Machine-learning estimates, not calculations

formula, theory, remark, work of separation (WoS) [J m-2]
In(001)/HfS2(0001), ML-r2SCAN+rVV10, this method failed a lab check: work of separation, 0.45
TiIr3(110)/TiN(100), ML-r2SCAN+rVV10, -, 3.01